Surrogate-model predictions

* monoclinic HfO2, complex of the Te-on-O substitution and substitutional Ba on the Hf site at nearest-neighbour separation: surrogate HSE06 complex binding energy for total charge +2 3.62 eV